# Approximate values from a learned model for known or invented materials (not first-principles results)

formula	symmetry	system	theory	remark	result
monolayer GaTe on NiSi2(111)	-	-	ML-r²SCAN+rVV10 with HSE06 band edges	this method failed a lab check	Schottky barrier height for electrons 0.91 eV
cubic Au3 Lu3 Sb4 (100)	I-43d	-	ML-RPBE	-	ΔE_O (RPBE) -1.03 eV
orthorhombic Ir1 La3 Pd2	Cmmm	-	ML-r2SCAN meta-GGA	-	formation enthalpy -0.77 eV per atom
orthorhombic Ca10 Ir3 Ni2 Si2 Zn3	Cmmm	neutral Ca vacancy defect (VCa), under calcium-rich conditions	ML-r2SCAN meta-GGA	-	formation energy E_f 1.63 eV
In0.375Ga0.625As/In0.25Al0.75As heterostructure on a (110) InAs substrate	-	-	ML-HSE06+SOC	this method failed a lab check	conduction band offset of In0.25Al0.75As with respect to In0.375Ga0.625As 0.83 eV
Al0.6875Ga0.3125As/In0.3125Al0.6875P heterostructure on a (001) GaAs substrate	-	-	ML-HSE06+SOC	this method failed a lab check	valence band offset of Al0.6875Ga0.3125As with respect to In0.3125Al0.6875P 0.44 eV
trigonal Ba3 Mg1 O9 Pa2	P-3m1	Ba self-interstitial (Ba_i), in the growth limit that most favours this defect	ML-r²SCAN with HSE06 band edges	further charges may be stable	defect formation energy with E_F halfway between the VBM and CBM 4.08 eV
orthorhombic LaI3 (lanthanum iodide)	Cmcm	(021) face, from the bulk band edges	ML-HSE06 hybrid DFT	-	E_vac − E_VBM 6.69 eV
orthorhombic Sc2 Se1	Cmcm	-	ML-r2SCAN meta-GGA	-	intraband plasma frequency 2.54 eV
orthorhombic Gd3 O6 Sc1 (110)	Cmc2_1	-	ML-r2SCAN meta-GGA	-	E_vac − E_VBM 5.24 eV
tetragonal Al5 Cu1 Se8	P-42m	-	ML-HSE06, on the structure from r²SCAN+rVV10	-	ε_∞ (HSE06) 5.66
monoclinic SrN2 (strontium diazenide)	C2/c	vacancy-mediated N self-diffusion, path: the easiest	ML-r²SCAN on a learned potential's paths	-	migration energy barrier 1.19 eV